Estimates, from a fitted model

# ML-estimated average atomic volume [Å³/atom]; ML-estimated modulus of compression [GPa]; ML-estimated Debye temperature [K]; ML-estimated room-temperature thermal conductivity [W/m·K]; ML-estimated enthalpy of formation from the elements [eV per atom]
LiB5SrO9: 10.26 55 516 2.5 -2.81
V₅Ag₃H₂₄O₂₆: 9.68 35 330 1.2 -1.31
AgSe3Br: 26.4 21 144 0.46 -0.17
Sr₂TaHoO₆: 14.06 150 428 2.6 -3.50
cubic Y₄FeSb₁₂ [Im-3m]: 25.5 68 250 5.9 -0.61
InSb4Te7: 31.8 38 167 0.60 -0.17
PrMgFe5O10: 11.25 180 531 4.7 -2.20
SmCoNi: 16.39 100 233 9 -0.26
Na₂Zn₂WO₆: 13.40 67 336 2.0 -2.05
Ca₃LiRuMn₆: 19.33 60 311 4.3 -0.04
Sr₃Si₁₃Rh₄: 17.24 110 414 11 -0.55
Na2MgSi5S12: 22.3 29 301 1.5 -1.04
monoclinic NaHTiOF₄ [P2₁]: 12.54 30 369 1.8 -2.92
ScCuSF: 14.64 90 382 2.3 -2.22
Si3AsH: 19.50 32 339 9 -0.02
CoTaSi: 13.30 240 477 9 -0.67
CsLa2Br7: 34.4 19 149 0.50 -2.32
HgH₄Ti₂IN₅: 13.47 38 255 1.7 -0.47
FeIO: 21.1 35 211 4.4 -1.05
Cs₂Ge₂Se₅: 34.2 13 128 0.65 -0.83
Cs₂NaBiW₃O₁₂: 16.42 50 241 0.9 -2.16
Li₈SnO₂Cl₆: 16.46 34 344 1.3 -1.99
K₃GdB₂O₆: 14.82 60 355 1.8 -2.75
Cs₂LiTiF₆: 16.76 32 260 1.0 -3.39